Machine-learning estimates, not calculations

{"compound": "zinc-blende ZnTe", "system": "Be substitutional on Zn complexed with N in an interstitial position", "method": "ML-HSE06", "pair binding energy for Fermi energy at the valence band edge (> 0 is attractive) [eV]": 0.45}
{"compound": "diamond cubic Si", "space_group": "Fd-3m", "system": "P on Si's site next to interstitial Li", "method": "ML-predicted HSE06", "pair binding energy for neutral pair from neutral constituents (> 0 is attractive) [eV]": -0.01}
{"compound": "h-BN", "space_group": "P63/mmc", "system": "Cl on N's site next to Ni on B's site", "method": "surrogate HSE06", "pair binding energy for Cl(N)^{2+} + Ni(B)^{-} -> (Cl(N)-Ni(B))^{+} (> 0 is attractive) [eV]": 3.83}
{"compound": "m-hafnium(IV) oxide", "system": "Ba substitutional on Hf complexed with a La substitutional on Hf", "method": "ML-HSE06", "remark": "shallow levels aren't counted", "transition level (−/3−) above Ev [eV]": 1.86}
{"compound": "4H-carborundum", "system": "B substitutional on Si complexed with a W substitutional on C", "method": "ML-estimated HSE06", "pair binding energy for B(Si)^{-} + W(C)^{2+} -> (B(Si)-W(C))^{+} (> 0 is attractive) [eV]": 2.5}
{"compound": "monoclinic indium gallium zinc oxide", "space_group": "P2/m", "system": "Mg substitutional on In complexed with a Re substitutional on Zn, an ordered alloy", "method": "ML-HSE06", "pair binding energy for Mg(In)^{-} + Re(Zn)^{+} -> (Mg(In)-Re(Zn))^{0} (> 0 is attractive) [eV]": 0.36}
{"compound": "rhombohedral yttrium oxide fluoride", "system": "S(i) migration, q=+2", "method": "estimated r²SCAN", "migration barrier [eV]": 1.46}
{"compound": "m-zirconium(IV) oxide", "system": "Be substitutional on Zr complexed with a Mg substitutional on Zr", "method": "estimated HSE06", "remark": "shallow levels aren't counted", "donor level (+/0) above Ev [eV]": 0.63}